Estimates, from a fitted model

# ML-estimated formation energy [eV/atom]; ML-estimated polycrystalline bulk modulus [GPa]; ML-estimated Debye temperature [kelvins]; ML-estimated volume per atom [Å³]
AlPI: -0.67 19.4 199 28.9
FeAl3 (Cm): -0.28 109 564 14.67
Ti2Al: -0.31 110 492 16.67
Cd2C: 0.58 94 291 16.28
AlCa: -0.30 40.4 373 26.8
WLi2F6: -2.9 55 377 11.11
Si3Te4: -0.14 17.6 155 31.0
Ni3Be: -0.24 186 501 9.94
FeTiTmO5: -3.0 164 510 11.74
LaSe3H3: -0.9 24.7 198 19.80
Al4Sr3O9: -3.4 96 451 14.75
VIn6: -0.02 55 171 23.6
SrAg2O2: -1.3 77 238 16.56
Hf0.93Te0.4Se1.6: -1.4 37.4 190 26.0
BiCsCl4: -1.5 13.6 131 33.0
IrNi: 0.02 275 389 12.57
Os3Ti5: -0.53 228 385 15.19
RhBrO: -0.74 36.4 217 18.21
Sn4Te: -0.15 43.4 165 29.2
IF: -0.9 11.7 138 25.2
RbCN: -0.32 15.3 149 25.0
TiGe: -0.68 135 473 16.14
CuCa3O4 (Fm-3m): -2.6 118 540 12.76
Cu3Se4F: -0.40 54 211 19.62
BaTeS4: -0.9 24.7 194 27.9
OsNa2CBr5O: -0.9 12.6 125 27.2
SSr5O8 (P21/c): -2.9 84 375 15.47
Al6Pr4Ge3O21: -3.2 143 534 11.82
EuGe2Se4: -0.9 32.9 192 26.4
ReCd2Rb2I4Cl6: -1.2 15.4 126 33.5
Zn2P6: -0.26 67 384 18.43
Bi2Se1.02S1.98: -0.32 43.2 191 26.5